Surrogate-model predictions

formula, functional, remark, work of separation [J/m²]
Pm-3m TaIr3(100) on P6/mmm SrPd5(0001), ML-estimated r²SCAN+rVV10, -, 5.49
film of molybdenum(100) on ruthenium dioxide (110), ML-estimated r²SCAN+rVV10, -, 5.03
C40-structured tantalum disilicide (0001) covered by tantalum(110), ML-estimated r²SCAN+rVV10, "this method has passed no lab check, and failed one on pairs that react", 5.26
film of palladium(100) on CuAu(001), ML-estimated r²SCAN+rVV10, -, 3.96